melt-quenched amorphous Si₀.₅₆La₀.₄₄O₁.₇₈ / ML-r2SCAN+rVV10 (remark: a learned potential made the glass) / density ρ: 4.40 g/cm³
BaSr3Ge14O32 (P-4b2) / ML-r2SCAN meta-GGA / bulk modulus: 104 GPa
Dion–Jacobson layered perovskite CsLaNb₂O₇ / ML-r2SCAN meta-GGA / bulk modulus: 81 GPa
amorphous Al90Sc10 oxynitride with 5% N / ML-r2SCAN meta-GGA (remark: a learned potential made the glass) / static dielectric constant: 9.6
film of AuZn on 4H-SiC(000-1) / ML-r2SCAN with HSE06 band edges (remark: this method failed a lab check) / electron barrier height: 2.59 eV
single-layer MoTe₂ channel with a Hf₀.₇Ta₀.₃O₂.₁₅ dielectric / ML-r2SCAN with hybrid band edges (remark: a learned potential made the glass; this method failed a lab check) / conduction-band offset ΔE_c (barrier for electrons): 1.24 eV
ordered Bi₂Se₁.₅S₁.₅ (21-30) surface (No. 157) / ML-r2SCAN+rVV10 / ionisation energy: 5.38 eV
ScCu4Ir (F-43m) / ML-r2SCAN meta-GGA / predicted VBM–CBM gap: 0.00 eV